Estimates for ideal, clean interfaces

With ML-predicted r²SCAN+rVV10, we obtain for tetragonal Zr3GeO8(001) on triclinic HfZrO4(001) [baddeleyite (001)] a work of separation of 3.53 J/m².
Calculations on cubic ThN(111) on tetragonal TaO2(100) with ML-predicted r²SCAN+rVV10 yield a work of separation of 2.59 J/m².
Calculations on fcc Rh(100) on γ′-Cu3Al(021) with ML-predicted r²SCAN+rVV10 yield a work of separation of 4.49 J/m².
Calculations on hexagonal NbN(10-10) on L12 ThRh3(111) with ML-predicted r²SCAN+rVV10 yield a work of separation of 2.89 J/m².
With ML-predicted r²SCAN+rVV10, we obtain for cubic Mo3Si(100) on L10 NbIr(110) a work of separation of 4.91 J/m².
With ML-predicted r²SCAN+rVV10, we obtain for R-3m Y2C(0001) on Pm-3m Cu3Au(111) a work of separation of 3 J/m².
With ML-predicted r²SCAN+rVV10, we obtain for cubic NiAl(110) on orthorhombic BaB2Se6(001) (remark: this method failed a lab check: work of separation) a work of separation of 0.65 J/m².
Calculations on γ-Bi2MoO6(100) on orthorhombic Na2S5(110) with ML-predicted r²SCAN+rVV10 yield a work of separation of 0.53 J/m².
Calculations on I4/mcm Mo5Si3(100) on Im-3m Nb(110) with ML-predicted r²SCAN+rVV10 yield a work of separation of 4.79 J/m².
Calculations on cubic KBr(100) on tetragonal HgI2(001) with ML-predicted r²SCAN+rVV10 yield a work of separation of 0.21 J/m².
Calculations on the Fe(110)/Mo5Si3(101) interface with ML-predicted r²SCAN+rVV10 (remark: this method has passed no lab check, and failed one on pairs that react) yield a work of separation of 4.32 J/m².
With ML-predicted r²SCAN+rVV10, we obtain for monoclinic TiO(001) on spinel Mg2GeO4(111) (remark: this method failed a lab check: work of separation) a work of separation of 2.41 J/m².